Estimated by a model fitted to DFT

crystal & symmetry & case & theory & remark & result \\
\hline
InGaZnO$_4$ (IGZO) & P2/m & Sr–Zr complex (Sr$_\text{In}$–Zr$_\text{Zn}$), ordered arrangement of the alloy atoms & estimated HSE06 hybrid DFT & - & E$_b$ (energy cost of separating the pair) for Sr$_\text{In}$ (q = -1) + Zr$_\text{Zn}$ (q = +2) ⇌ (Sr$_\text{In}$–Zr$_\text{Zn}$) (q = +1) 0.66 eV \\
wurtzite beryllium oxide & P6$_3$mc & Ga–vacancy complex (Ga$_\text{Be}$–V$_\text{O}$) & surrogate HSE06 hybrid DFT & - & E$_b$ (energy cost of separating the pair) for Ga$_\text{Be}$ (q = +1) + V$_\text{O}$ (q = +2) ⇌ (Ga$_\text{Be}$–V$_\text{O}$) (q = +3) -1.46 eV \\
C & Fd-3m & Al on C's site next to Cl on C's site & ML-HSE06 hybrid DFT & - & E$_b$ (energy cost of separating the pair) for Al$_\text{C}$ (q = -1) + Cl$_\text{C}$ (q = -1) ⇌ (Al$_\text{C}$–Cl$_\text{C}$) (q = -2) 1.15 eV \\
2H-tungsten disulfide & - & N–P complex (N$_\text{S}$–P$_\text{W}$) & ML-estimated HSE06 hybrid DFT & shallow levels aren't counted & (−1/0) acceptor level below the conduction band 1.02 eV \\
α-quartz silica & P3$_2$21 & Al–N complex (Al$_\text{Si}$–N$_\text{i}$) & ML-predicted HSE06 hybrid DFT & - & E$_b$ (energy cost of separating the pair) for Al$_\text{Si}$ (q = 0) + N$_\text{i}$ (q = +2) ⇌ (Al$_\text{Si}$–N$_\text{i}$) (q = +2) 1.95 eV \\
HfSiO4 & I41/amd & As migration by the vacancy mechanism, zircon-type, on O's site, paired with a vacancy of O, charge +1 & ML-estimated r2SCAN meta-GGA & - & migration barrier 2.85 eV \\
ZnS (zinc sulfide) & F$\bar{4}$3m & La–vacancy pair moving on the Zn sublattice, zinc-blende, singly negative & ML-predicted r2SCAN meta-GGA & - & migration barrier 1.8 eV \\
m-zirconia & - & Hf–P complex (Hf$_\text{Zr}$–P$_\text{O}$) & ML-HSE06 hybrid DFT & - & E$_b$ (energy cost of separating the pair) for Hf$_\text{Zr}$ (q = 0) + P$_\text{O}$ (q = +7) ⇌ (Hf$_\text{Zr}$–P$_\text{O}$) (q = +7) 0.11 eV \\
alpha-quartz germanium dioxide & - & W–vacancy complex (W$_\text{Ge}$–V$_\text{O}$) & surrogate HSE06 hybrid DFT & shallow levels aren't counted & (+1/+2) double donor level above the valence band 2.78 eV \\
zinc-blende ZnSe & - & Cd–Cl complex (Cd$_\text{Zn}$–Cl$_\text{i}$) & ML-HSE06 hybrid DFT & shallow levels aren't counted & (0/+1) donor level above the valence band 0.62 eV \\
o-hafnium oxide & Pca2$_1$ & In–Sc complex (In$_\text{Hf}$–Sc$_\text{Hf}$) & ML-predicted HSE06 hybrid DFT & - & E$_b$ (energy cost of separating the pair) for In$_\text{Hf}$ (q = 0) + Sc$_\text{Hf}$ (q = +1) ⇌ (In$_\text{Hf}$–Sc$_\text{Hf}$) (q = +1) 0.75 eV \\
β-Si3N4 & P63/m & Sn on Si's site next to interstitial H & ML-estimated HSE06 hybrid DFT & - & E$_b$ (energy cost of separating the pair) for Sn$_\text{Si}$ (q = 0) + H$_\text{i}$ (q = +1) ⇌ (Sn$_\text{Si}$–H$_\text{i}$) (q = +1) 0.1 eV \\
Y$_3$Al$_5$O$_{12}$ (YAG) & Ia$\bar{3}$d & Cr interstitial migration, garnet, triply positive & ML-r2SCAN meta-GGA & - & migration barrier 1.2 eV \\
AlAs (aluminum arsenide) & F$\bar{4}$3m & N–vacancy pair moving on the As sublattice, zinc-blende, triply positive & estimated r2SCAN meta-GGA & - & migration barrier 2.11 eV \\
wurtzite gallium nitride & - & Mn–Si complex (Mn$_\text{Ga}$–Si$_\text{N}$) & ML-HSE06 hybrid DFT & - & E$_b$ (energy cost of separating the pair) for Mn$_\text{Ga}$ (q = +1) + Si$_\text{N}$ (q = +1) ⇌ (Mn$_\text{Ga}$–Si$_\text{N}$) (q = +2) 1.29 eV \\
HfZrO$_4$ (HZO) & Pc & Be–Mg complex (Be$_\text{Hf}$–Mg$_\text{Hf}$), ordered arrangement of the alloy atoms & estimated HSE06 hybrid DFT & shallow levels aren't counted & (−1/0) acceptor level above the valence band 1.44 eV \\